Every entry in this file is a machine-learned estimate of what the listed functional would return, not a calculated or measured result. Some random noise has been added.

In ML-r2SCAN+rVV10, the impurity-modified work of separation associated with Cu(111)/Ti-ended Ti2SC(0001) (211 MAX structure) with 2/3 ML of O between film and substrate (remark: this method has passed no lab check, and failed one on pairs that react) is 1.1 J/m².
In ML-r2SCAN+rVV10, the relaxed film-substrate work of separation associated with the CuAu(101)/Hf-ended HfB2(0001) (aluminium diboride structure) junction incorporating 2.6 atoms of S per square nanometre (remark: this method has passed no lab check, and failed one on pairs that react) is 2.20 J/m².
Checked the ML-r2SCAN relaxed work of adhesion for an overlayer of Mo(110) on Mo-ended SrMoO3(001) (cubic perovskite structure) with 4.8e14 C atoms per square centimetre at the buried interface (remark: not checked against measurements) and got 1.69 J/m².
The ML-r2SCAN prediction for the impurity-modified work of separation of the RuAl(110)-on-Al2O3(100) (β-gallia structure) interface carrying 10.2 Si atoms per square nanometre (remark: not checked against measurements) is 0.0 J/m2.
We report the ML-r2SCAN work of adhesion (energy per area to part the interface into relaxed surfaces, leaving the impurity where the energy is lower) for an overlayer of Sn(100) on W-ended WC(0001) (tungsten carbide structure) with 7.4e14 O atoms per square centimetre at the buried interface (remark: not checked against measurements) as about 0.5 J/m².
Modelling C40-type TaSi2(10-11) coated with Sn(100), with 1.25 ML of B at the boundary (remark: not checked against measurements) with ML-r2SCAN, one finds that the relaxed interfacial work of separation is 0.43 J/m².
Within the ML-r2SCAN+rVV10 approximation, the relaxed work of separation for NiAl(110) on aluminium diboride-type YB2(10-11) with B at 0.56 monolayer coverage trapped beneath the film (remark: this method has passed no lab check, and failed one on pairs that react) takes the value 2.54 J/m2.
In ML-r2SCAN+rVV10, the relaxed separation energy per unit area associated with LiTaO3(10-10) (lithium niobate structure) coated with Au(001), with an amount of Cr equivalent to 0.41 ML at the boundary (remark: this method failed a lab check: a work of adhesion's change between two substrates) is 1.2 J/m2.
ML-r2SCAN | a film of Ru(0001) on YVO4(100) (zircon structure) with 2.2 Ti atoms per square nanometre at the interface (remark: not checked against measurements) | relaxed work of separation (impurity left on the energetically preferred surface) | 1.1 J/m2
ML-r2SCAN+rVV10 relaxed work of separation for the Rh(111)/Ga2O3(100) (β-gallia structure) boundary decorated with 8.5 N atoms per square nanometre (remark: this method failed a lab check: a work of adhesion's change between two substrates): about 0.5 J/m².
The ML-r2SCAN+rVV10 result for the relaxed separation work of Au(001) deposited over H at 0.42 monolayer coverage on MnP-type NiSi(011) (remark: this method has passed no lab check, and failed one on pairs that react) is 1.95 J/m2.
